Machine-learning estimates, not calculations

{"formula": "film of MnAl(001) on Hf2Ge(211)", "xc": "ML-r²SCAN+rVV10", "W_sep [J m-2]": 3.6}
{"formula": "film of ScPdSb(110) on Sc2S3(001)", "xc": "ML-r²SCAN+rVV10", "W_sep [J m-2]": 1.1}
{"formula": "film of RuB2(001) on ZrB2(10-11)", "xc": "ML-r²SCAN+rVV10", "W_sep [J m-2]": 3.3}
{"formula": "Pmmn Cu3Sn(001) on Pm-3m CsCl(110)", "xc": "ML-r²SCAN+rVV10", "remark": "this method failed a lab check: work of separation", "W_sep [J m-2]": 0.3}
{"formula": "P4/mmm MnPt(101) on P4/nmm PrOCl(001)", "xc": "ML-r²SCAN+rVV10", "remark": "this method failed a lab check: work of separation", "W_sep [J m-2]": 0.5}
{"formula": "film of TiAl3(112) on SrCeN2(10-14)", "xc": "ML-r²SCAN+rVV10", "remark": "this method failed a lab check: work of separation", "W_sep [J m-2]": 1.8}
{"formula": "film of rhombohedral InSe(0001) on Rb2SnCl6(110)", "xc": "ML-r²SCAN+rVV10", "W_sep [J m-2]": 0.2}
{"formula": "film of YCu5(0001) on cubic CdSe(110)", "xc": "ML-r²SCAN+rVV10", "remark": "this method failed a lab check: work of separation", "W_sep [J m-2]": 1.5}